Surrogate-model predictions

Nb2Se(100) [C2/m]/Hf(10-11) [P63/mmc] interface / estimated r²SCAN+rVV10 / work per unit area to separate the interface into two free surfaces: 2.9 J/m²
Bi(01-12) [R-3m]/NiSi3P4(100) [I-42m] interface / estimated r²SCAN+rVV10 (remark: this method failed a lab check: work of separation) / work per unit area to separate the interface into two free surfaces: 0.7 J/m²